Machine-learning estimates, not calculations

| crystal | theory | remark | work of separation [J m-2] |
|---|---|---|---|
| orthorhombic NiSi(111)/cubic AlAs(110) | estimated r2SCAN+rVV10 | this method failed a lab check: work of separation | 1.77 |